Formula & Space group & Functional & Bulk modulus B_0 [GPa] \\
\hline
tetragonal Ti3Mn2Al12 & I4mm & ML-LDA & 128 \\
MgGa2Cr3O8 & Fmm2 & ML-r2SCAN+U & 189 \\
tetragonal Nb5As3 & P-4m2 & ML-r2SCAN+D4 & 183 \\
BeBAsTe & R3m & ML-r2SCAN+rVV10 & 92 \\
orthorhombic MgGa7Co3SnPd4 & Pmmm & ML-r²SCAN & 125 \\
KAu5Ga8 & P-3m1 & ML-r²SCAN & 57 \\
triclinic SiMoO4 & P-1 & ML-r²SCAN & 235 \\
monoclinic Ti4MnNi2Pt2 & C2/m & ML-r²SCAN & 166 \\
HfZr3BN3 & Pm-3m & ML-r²SCAN & 242 \\
tetragonal MnCo2GaN & P4/mmm & ML-r²SCAN & 182 \\
tetragonal InCu2AgIr9S16 & I-42m & ML-r²SCAN & 134 \\
trigonal HfPbGeO6 & P321 & ML-r²SCAN & 185 \\